Surrogate-model predictions

Calculations on cubic Ca3SnO (110) covered by rhombohedral CuRhO2 (10-14) with surrogate r2SCAN+rVV10 yield an interfacial work of separation of 3.01 J/m^2.
Calculations on tetragonal InGaAs2 (112) [zincblende (110)] covered by cubic YPt3 (100) with surrogate r2SCAN+rVV10 (remark: this method failed a lab check: work of separation) yield an interfacial work of separation of 2.92 J/m^2.
With surrogate r2SCAN+rVV10, we obtain for P4/mmm FePt(101) on P-31m CaSb2O6(10-11) (remark: this method failed a lab check: work of separation) an interfacial work of separation of 1.36 J/m^2.
Calculations on CsCl-type NdCd (110) covered by hexagonal Hf5Si3 (10-10) with surrogate r2SCAN+rVV10 yield an interfacial work of separation of 2.83 J/m^2.
With surrogate r2SCAN+rVV10, we obtain for half-Heusler TaRuSb (110) covered by orthorhombic Rh2S3 (010) an interfacial work of separation of 2.95 J/m^2.
With surrogate r2SCAN+rVV10, we obtain for triclinic In4Sn3O12 (001) covered by orthorhombic Ru5Si3 (100) (remark: this method failed a lab check: work of separation) an interfacial work of separation of 2.62 J/m^2.
With surrogate r2SCAN+rVV10, we obtain for P21/m ZrS3(001) on Pnnm In4Te3(010) an interfacial work of separation of 0.21 J/m^2.
Calculations on Fm-3m TaC(100) on Cmcm ScGe2(010) with surrogate r2SCAN+rVV10 yield an interfacial work of separation of 1.83 J/m^2.
Calculations on rhombohedral RbDyO2 (10-14) covered by rhombohedral RbNdS2 (10-14) with surrogate r2SCAN+rVV10 yield an interfacial work of separation of 0.68 J/m^2.
With surrogate r2SCAN+rVV10, we obtain for Pnma Pd3B(001) on I-42m Cu2CdGeTe4(110) (remark: this method failed a lab check: work of separation) an interfacial work of separation of 1.48 J/m^2.
With surrogate r2SCAN+rVV10, we obtain for C2/m Ni3Sn4(20-1) on I41/amd Sn(110) an interfacial work of separation of 1.99 J/m^2.
With surrogate r2SCAN+rVV10, we obtain for cubic BaSe (100) covered by cubic V3Si (111) (remark: this method failed a lab check: work of separation) an interfacial work of separation of 1.14 J/m^2.
Calculations on tetragonal LaCuOS (001) covered by tetragonal TiAl (001) with surrogate r2SCAN+rVV10 (remark: this method failed a lab check: work of separation) yield an interfacial work of separation of 3.07 J/m^2.
With surrogate r2SCAN+rVV10, we obtain for cubic Mg2Ge (110) covered by A15 Nb3Te (110) (remark: this method failed a lab check: work of separation) an interfacial work of separation of 2.62 J/m^2.
Calculations on fergusonite GdNbO4 (22-1) covered by orthorhombic NiGe (101) with surrogate r2SCAN+rVV10 (remark: this method failed a lab check: work of separation) yield an interfacial work of separation of 1.24 J/m^2.
Calculations on TiO2 (110) [P42/mnm] covered by half-Heusler LiAlSi (110) with surrogate r2SCAN+rVV10 yield an interfacial work of separation of 1.23 J/m^2.
With surrogate r2SCAN+rVV10, we obtain for orthorhombic ZrGe2 (010) covered by cubic BaNbO3 (100) an interfacial work of separation of 2.15 J/m^2.
Calculations on tetragonal CrO2 (100) covered by A15 Cr3Si (100) with surrogate r2SCAN+rVV10 yield an interfacial work of separation of 2.93 J/m^2.
With surrogate r2SCAN+rVV10, we obtain for P4/mmm SrNb4O6(001) on Fm-3m TiC(100) an interfacial work of separation of 2.57 J/m^2.
With surrogate r2SCAN+rVV10, we obtain for rhombohedral KHoS2 (0001) covered by trigonal CaMg2Sb2 (0001) an interfacial work of separation of 0.55 J/m^2.
Calculations on 4H SiC (11-20) covered by β-Ta2N (10-10) with surrogate r2SCAN+rVV10 (remark: this method failed a lab check: work of separation) yield an interfacial work of separation of 3.89 J/m^2.
With surrogate r2SCAN+rVV10, we obtain for fcc Pt (100) covered by monoclinic MoO2 (010) an interfacial work of separation of 1.82 J/m^2.
With surrogate r2SCAN+rVV10, we obtain for cubic V3Si (110) covered by hexagonal YB2 (10-11) an interfacial work of separation of 3.68 J/m^2.
With surrogate r2SCAN+rVV10, we obtain for R-3m Ba3Nb2O8(0001) on Cmcm SnSe(010) an interfacial work of separation of 0.35 J/m^2.
With surrogate r2SCAN+rVV10, we obtain for I4/mmm Ba2ZrS4(001) on P63/mmc AgCoO2(0001) an interfacial work of separation of 1.44 J/m^2.
Calculations on orthorhombic CaAg (111) covered by hexagonal V2AlC (0001) with surrogate r2SCAN+rVV10 yield an interfacial work of separation of 2.49 J/m^2.
With surrogate r2SCAN+rVV10, we obtain for orthorhombic PtGe (001) covered by MAX-phase V2GaC (0001) an interfacial work of separation of 3.76 J/m^2.
With surrogate r2SCAN+rVV10, we obtain for Pb (111)/wolframite-type MgWO4 (010) (remark: this method failed a lab check: a work of adhesion's change between two substrates) an interfacial work of separation of 0.39 J/m^2.
With surrogate r2SCAN+rVV10, we obtain for hexagonal Tc (0001) covered by monoclinic MoO2 (10-1) an interfacial work of separation of 3.31 J/m^2.
With surrogate r2SCAN+rVV10, we obtain for Pt (111)/Ca-terminated orthorhombic perovskite-type CaTiO3 (010) (remark: this method failed a lab check: a work of adhesion's change between two substrates) an interfacial work of separation of 1.27 J/m^2.
Calculations on hexagonal Be (0001) covered by pyrite-type PdSb2 (111) with surrogate r2SCAN+rVV10 yield an interfacial work of separation of 2.36 J/m^2.
Calculations on Na(110) on NbB(010) (CrB structure) with surrogate r2SCAN+rVV10 (remark: this method has passed no lab check, and failed one on pairs that react) yield an interfacial work of separation of 1.25 J/m^2.